{"compound": "Al6Mg17O36Pt", "space_group": "Cmm2, no. 35", "method": "ML-r²SCAN", "bulk elastic modulus [GPa]": 160}
{"compound": "As2Ni3", "space_group": "I4/mmm, no. 139", "method": "ML-r²SCAN", "bulk elastic modulus [GPa]": 137}
{"compound": "Ge9La3P6Y2", "space_group": "P212121, no. 19", "method": "ML-r2SCAN+rVV10", "bulk elastic modulus [GPa]": 77}
{"compound": "Al9Ga6In25", "space_group": "P-3m1, no. 164", "method": "ML-r²SCAN", "bulk elastic modulus [GPa]": 48.8}
{"compound": "Ti6Mn3CrSn18Au8", "space_group": "P-62m", "method": "ML-r²SCAN", "bulk elastic modulus [GPa]": 84}
{"compound": "CoIr2Zn", "space_group": "P4/mmm, no. 123", "method": "ML-r²SCAN", "bulk elastic modulus [GPa]": 247}
{"compound": "HgMgO4Pt", "space_group": "Imma, no. 74", "method": "ML-r²SCAN", "bulk elastic modulus [GPa]": 146}
{"compound": "Ag2CaLi2Mg4Te7", "space_group": "Cmce, no. 64", "method": "ML-r²SCAN", "bulk elastic modulus [GPa]": 37.5}
{"compound": "La3AlSnGe3", "space_group": "Pmmm", "method": "ML-r²SCAN", "bulk elastic modulus [GPa]": 67}
{"compound": "GaMg8N4", "space_group": "I4/m, no. 87", "method": "ML-r²SCAN", "bulk elastic modulus [GPa]": 84}
{"compound": "Ni2Ir2Zn3Ge", "space_group": "P4/mmm", "method": "ML-r2SCAN+rVV10", "bulk elastic modulus [GPa]": 210}
{"compound": "CrMgO4Rh", "space_group": "Imma, no. 74", "method": "ML-r2SCAN+U", "bulk elastic modulus [GPa]": 184}
{"compound": "Ga10NiSb5", "space_group": "I422, no. 97", "method": "ML-r²SCAN", "bulk elastic modulus [GPa]": 59}
{"compound": "In3O7V", "space_group": "P21/c, no. 14", "method": "ML-r2SCAN+rVV10", "bulk elastic modulus [GPa]": 152}
{"compound": "Tl2SnS3", "space_group": "Cmcm", "method": "ML-r2SCAN+rVV10", "bulk elastic modulus [GPa]": 26.1}
{"compound": "Ag2BaGaSn", "space_group": "P4/nmm, no. 129", "method": "ML-r²SCAN", "bulk elastic modulus [GPa]": 54}
{"compound": "C2GaGe3Ni5PbZr4", "space_group": "C2/m, no. 12", "method": "ML-r²SCAN", "bulk elastic modulus [GPa]": 149}
{"compound": "PtSc", "space_group": "Pm-3m, no. 221", "method": "ML-r²SCAN", "bulk elastic modulus [GPa]": 149}
{"compound": "Cr7Ge", "space_group": "P-4m2, no. 115", "method": "ML-GGA-PBEsol", "bulk elastic modulus [GPa]": 262}
{"compound": "Sc2PtAuGe2", "space_group": "P3m1", "method": "ML-r²SCAN", "bulk elastic modulus [GPa]": 122}
{"compound": "Ba6Se4Zn", "space_group": "Cmcm, no. 63", "method": "ML-r²SCAN", "bulk elastic modulus [GPa]": 28.1}
{"compound": "Mo3O24Sc4W3", "space_group": "P21, no. 4", "method": "ML-r2SCAN+U+rVV10", "bulk elastic modulus [GPa]": 48.7}
{"compound": "Cd4LaSn2", "space_group": "Cmmm, no. 65", "method": "ML-r²SCAN", "bulk elastic modulus [GPa]": 56}
{"compound": "La4O18PdSn5", "space_group": "P1, no. 1", "method": "ML-r²SCAN", "bulk elastic modulus [GPa]": 152}